# Predictions of a model fitted to DFT for materials that may not exist

ML-r²SCAN run on MnSn [Pbca], (102) surface finished: γ_surf = 0.79 J/m2
ML-r²SCAN run on Sm3FeGe3 [Cmcm] finished: heat of formation = -0.74 eV per atom
ML-r²SCAN run on ScRhB4 [Cmmm] finished: ħω_p = 3.66 eV
ML-r2SCAN and r2SCAN+rVV10 run on WOS [P-6m2] finished: electronic dielectric constant = 9.1